| compound | symmetry | functional | remark | highest Γ-point phonon frequency [1/cm] |
|---|---|---|---|---|
| magnesium molybdate | Pnnm, orthorhombic | ML-r²SCAN | without LO-TO splitting | 978 |
| Sr2GeSiN4 | Pmn2_1, orthorhombic | ML-r²SCANh | without LO-TO splitting | 924 |